# Output of a DFT surrogate for possibly hypothetical materials

Crystal & Theory & Remark & Work of separation [J m⁻²] \\
\hline
film of C40 TaGe₂ (0001) on scheelite-type HfGeO₄ (112) & ML-r2SCAN+rVV10 & this method failed a lab check & 2.16 \\
film of olivine-type Ca₂GeO₄ (010) on tetragonal BaO₂ (001) & ML-r2SCAN+rVV10 & this method failed a lab check & 0.76 \\